formula, functional, remark, result
"In0.25Al0.4375Ga0.3125N/In0.125Al0.5Ga0.375N interface, coherently strained to (0001)-oriented GaN", ML-HSE06 + spin-orbit coupling, this method failed a lab check, valence-band edge of In0.25Al0.4375Ga0.3125N above that of In0.125Al0.5Ga0.375N 0.17 eV
Zn0.5Cd0.5Se/In0.5Al0.5As0.6875P0.3125 on InP(001), ML-HSE06 + spin-orbit coupling, this method failed a lab check, valence-band edge of Zn0.5Cd0.5Se above that of In0.5Al0.5As0.6875P0.3125 -0.52 eV
"In0.4375Al0.5625As0.75Sb0.25/In0.4375Al0.5625As0.4375P0.5625 interface, coherently strained to (001)-oriented InP", ML-HSE06 + spin-orbit coupling, this method failed a lab check, valence-band edge of In0.4375Al0.5625As0.75Sb0.25 above that of In0.4375Al0.5625As0.4375P0.5625 0.49 eV
"In0.125Al0.8125Ga0.0625N/AlxGa1−xN (x = 0.9375) interface, coherently strained to (0001)-oriented Al0.625Ga0.375N", ML-HSE06 + spin-orbit coupling, this method failed a lab check, valence-band edge of In0.125Al0.8125Ga0.0625N above that of Al0.9375Ga0.0625N 0.24 eV
"In0.125Al0.875As0.0625P0.125Sb0.8125/InxAl1−xSb (x = 0.4375) interface, coherently strained to (001)-oriented GaSb", ML-HSE06 + spin-orbit coupling, this method failed a lab check, valence-band edge of In0.125Al0.875As0.0625P0.125Sb0.8125 above that of In0.4375Al0.5625Sb -0.37 eV
"In0.1875Ga0.8125As0.6875Sb0.3125/In0.1875Al0.0625Ga0.75As interface, coherently strained to (001)-oriented InP", ML-HSE06 + spin-orbit coupling, this method failed a lab check, valence-band edge of In0.1875Ga0.8125As0.6875Sb0.3125 above that of In0.1875Al0.0625Ga0.75As 0.23 eV
In0.25Al0.125Ga0.625As/CdS0.9375Te0.0625 on GaP0.75Sb0.25(001), ML-HSE06 + spin-orbit coupling, this method failed a lab check, valence-band edge of In0.25Al0.125Ga0.625As above that of CdS0.9375Te0.0625 1.05 eV
"InxGa1−xSb (x = 0.3125)/Al0.1875Ga0.8125As0.5625Sb0.4375 interface, coherently strained to (001)-oriented InP", ML-HSE06 + spin-orbit coupling, this method failed a lab check, valence-band edge of In0.3125Ga0.6875Sb above that of Al0.1875Ga0.8125As0.5625Sb0.4375 0.69 eV